Estimates, from a fitted model

compound | ML-estimated electronic permittivity
PdC₂: 8.8
Ge₃P₄: 11.9
CaNdGaO₄: 3.85
CuI₂: 6.9
TiNO3: 4.19
NaSn₂F₉: 1.90
O₃PbTi₀.₉Zr₀.₁: 5.8
La₂MnCuO₆: 6.7
CaPrTa₅Nb₂O₂₀: 4.91
SrBGaSe₄: 5.6
Ca3GeTe4Pb2S2: 9.5
CdGa₂GeAs₄: 12.2
Cr₃MnBr₁₁: 4.44
NiF₃: 3.67
MnSn₂Se₄: 12.5
Al₀.₉In₀.₁N: 4.34
Li₃BrO₄ (Pnma, no. 62): 2.71
CaDyGaO₄: 3.47
PrMnGaO₅: 4.94
SnAs₀.₁P₁.₉S₆: 6.3
Al₀.₂₄In₀.₇₆N: 5.8
FNZr: 5.2
NiV₂Br₁₂: 5.4
Ho₂CuSi₄S₁₂ (P1̄, no. 2): 5.5